formula & symmetry & functional & remark & result \\
\hline
hexagonal CuAgZn6 & #187 & ML-r2SCAN & - & shear modulus 47.0 GPa \\
orthorhombic Li2CdBr4 & #71 & ML-r2SCAN+rVV10 & - & bulk modulus 26.8 GPa \\
tetragonal PuIr4B4 & #86 & ML-r2SCAN & - & shear modulus 86 GPa \\
β-(In0.125Ga0.875)2O3/β-Al0.5In0.5GaO3 interface on β-Ga2O3(−201) & - & an ML model of a dielectric-dependent hybrid + spin-orbit coupling & this method failed a lab check & hole barrier from the first layer into the second -0.27 eV \\
Ta(110) on CeO2(111) (fluorite structure) & - & ML-r2SCAN+rVV10 & this method failed a lab check & work of separation 2.92 J/m² \\
Na3La3SnS8 & R-3m & ML-r2SCAN and r2SCAN+rVV10 & - & static dielectric constant 13.7 \\
monoclinic Na2ZrTeO6 & #8 & ML-HSE06 & - & estimated band gap 4.38 eV \\
Ra2CdAs2 & Cmc21 & ML-r2SCAN+rVV10 & - & hole mass 0.49 m_e \\